Predictions of a model fitted to DFT (not simulated directly).

When Hf2AlZn16CoNi7 (R3m) is calculated with ML-r2SCAN, the theoretical density is 8.89 g/cm3. When Ac2CuTe4 (P21/m) is calculated with ML-r2SCAN, the energy of the lowest plasmon mode is 11.9 eV. When BeB4Sb3As3 (Cc) is calculated with ML-r2SCAN+rVV10, the vibrational Helmholtz free energy at 1000 K is -225 meV per atom. We ran ML-r2SCAN+rVV10 on NiAl(110) on Ti-ended Ti5Si3(0001) (Mn5Si3 structure) (remark: this method failed a lab check) and found that its adhesion energy W_ad (capped at twice the metal's surface energy) is 2.98 J/m2.